Estimates, from a fitted model

# ML-estimated bandgap [eV]; ML-estimated volume per atom [Å³]
Cs2SnBr4.96Cl1.04 is 3.23 35.0
Gd5NaS8 (I-43d) is 2.67 21.7
AgCr2CuTe4 is 0.08 24.2
Mg3Se4Zn (F-43m) is 3.64 25.1
Ag3Se3Tm is 1.05 22.7
Ge2S is 1.03 21.1
Rb1.9Te0.1NaCeCl6 (Fm-3m) is 3.42 31.5
CrO10TaTm4 is 2.96 12.18
GaGe2LiMg2Te8 is 0.96 30.6
CuSe3 is 1.12 22.4
RbZn1.9Ga0.1BCl2O3 (R32) is 6.28 21.2
Ba3Er2I0.03Cl1.97O5 is 5.09 20.0
BiP3Pb2.25Se0.75O12 is 3.76 14.20
Cs2Cu0.08Ag0.92IBr2 is 3.38 40.4
Li0.31Na0.69NiO2 is 0.65 9.81
AlBiHgS is 0.56 27.1
N11Na3Ta6 is 1.35 12.40
CEr2IN3 is 3.16 18.49
P6Sr5Zr2 is 0.88 26.5
AgLaSe2 is 1.74 25.7
CoO9S3Yb7 is 2.40 14.29
CdPdSe5SiSr is 1.73 25.3
Co0.3Ni0.7MnFeO4 is 1.45 10.33
In0.95Cs0.05Br is 2.20 33.4